Formula, Space group, Functional, low-frequency dielectric constant
InAl4N5, P2_1, ML-DFT (r2SCAN), 8.8
Ga2SiTe, P-4m2, ML-DFT (r2SCAN), 14.7
LaFeO3, P-1, ML-r²SCAN+U and HSE06, 23.6
SrBr2, Pnma, ML-r²SCAN and r²SCAN+rVV10, 7.3
Mg2Cd2TeSe3, C2, ML-HSEsol, 8.0
NaSbTeO6, Imma, ML-DFT (r2SCAN), 11.2
CdMnGeO4, Pmc21, ML-r²SCAN+U and HSE06, 10.9
Sr4Hf3TiO12, R3m, ML-hybrid DFT (HSE06), 54.8
antifluorite Be2Si, -, ML-DFT (r2SCAN), 18.7
Ca3Sb2, R32, ML-DFT (r2SCAN), 15.2
H4Mn3Fe(BO3)4, P1, "ML-r²SCAN+U, with HSE06's ε∞", 8.5
RaGe2O5, C2/c, ML-DFT (r2SCAN), 10.9